# Properties predicted by machine learning (not first-principles results)

Crystal & Theory & Remark & Valence offset (film less substrate) [eV] \\
\hline
Cu₂ZnSnS₄ (100) covered by BeF₂ (10-10), fit 2 & ML-r²SCAN+rVV10 with HSE06 band edges & - & -5.91 \\
Pnnm In4Se3(010) on R-3c LaAlO3(01-12) & ML-r²SCAN+rVV10 with HSE06 band edges & - & 2.47 \\
Fm-3m CaO(100) on Fd-3m CoAl2O4(100) & ML-r²SCAN+rVV10 with HSE06 band edges & - & 0.18 \\
TiO₂ (112) [I4₁/amd] covered by XeF₄ (11-1) & ML-r²SCAN+rVV10 with HSE06 band edges & - & -0.73 \\
YOF (0001) covered by GaP (100), fit 2 & ML-r²SCAN+rVV10 with HSE06 band edges & - & 3.24 \\
I-42m NiSi3P4(102) on F-43m InP(110) & ML-r²SCAN+rVV10 with HSE06 band edges & - & 0.73 \\
cubic C (100) covered by cubic GeTe (100) & ML-r²SCAN+rVV10 with HSE06 band edges & - & 1.23 \\
GaP (111)A covered by In₄Sn₃O₁₂ (001), fit 3 & ML-r²SCAN+rVV10 with HSE06 band edges & - & -2.41 \\
Ge (111) covered by Ge₂Sb₂Te₅ (0001), fit 2 & ML-r²SCAN+rVV10 with HSE06 band edges & - & -0.12 \\
GeSb₂Te₄ (0001) covered by TlInS₂ (0001) & ML-r²SCAN+rVV10 with HSE06 band edges & - & 0.20 \\
LaCuO₂ (11-20) covered by monoclinic Ga₂O₃ (100) & ML-r²SCAN+rVV10 with HSE06 band edges & - & -2.00 \\
MnO₂ (101) covered by Cu₂CdSnS₄ (001) & ML-r²SCAN+rVV10 with HSE06 band edges & - & 1.01 \\
Te₂O₅ (10-1) covered by Bi₂Te₃ (0001) & ML-r²SCAN+rVV10 with HSE06 band edges & - & 2.45 \\
BaO₂ (110) covered by rhombohedral Ga₂O₃ (01-12), fit 2 & ML-r²SCAN+rVV10 with HSE06 band edges & - & -1.23 \\
P-3m1 ZrSe2(0001) on P63/mmc MoTe2(0001), fit 2 & ML-r²SCAN+rVV10 with HSE06 band edges & - & -0.36 \\
Ca₄P₂O (001) covered by ScPdSb (110), fit 2 & ML-r²SCAN+rVV10 with HSE06 band edges & - & 1.56 \\
tetragonal HfO₂ (100) covered by SrAgP (0001), fit 2 & ML-r²SCAN+rVV10 with HSE06 band edges & - & 4.70 \\
ZnSe (100) covered by RbCl (100) & ML-r²SCAN+rVV10 with HSE06 band edges & - & -2.75 \\
B (10-11) covered by ScAlCO (01-12) & ML-r²SCAN+rVV10 with HSE06 band edges & - & -0.12 \\
TbN (100) covered by GeS (001) & ML-r²SCAN+rVV10 with HSE06 band edges & 4f levels left out & 0.19 \\
La₂Zr₂O₇ (110) covered by orthorhombic BaTiO₃ (010) & ML-r²SCAN+rVV10 with HSE06 band edges & - & -0.05 \\
InGaP₂ (001) [zincblende (100)] covered by CaZn₂As₂ (0001) & ML-r²SCAN+rVV10 with HSE06 band edges & - & 0.51 \\
monoclinic HfZrO₄ (001) [ferroelectric hafnia (100)] covered by Ba₂OTe (001) & ML-r²SCAN+rVV10 with HSE06 band edges & - & 3.01 \\
cubic CdSe (110) covered by ZnO (10-10) & ML-r²SCAN+rVV10 with HSE06 band edges & - & -1.05 \\